Machine-learning estimates, not calculations

P6/mmm TaB2(0001) on P63/mmc BN(0001) / ML-r2SCAN+rVV10 (remark: this method failed a lab check: work of separation) / work of separation: 0.51 J m-2
tetragonal WB(112) on a bcc Na(100) substrate / ML-r2SCAN+rVV10 / work of separation: 1.36 J m-2
body-centered tetragonal In(101) on a rhombohedral BaGeF₆(011̄2) substrate / ML-r2SCAN+rVV10 (remark: this method failed a lab check: work of separation) / work of separation: 0.36 J m-2
γ′-Cu₃Al(021) on a tetragonal CuAu(110) substrate / ML-r2SCAN+rVV10 / work of separation: 2.89 J m-2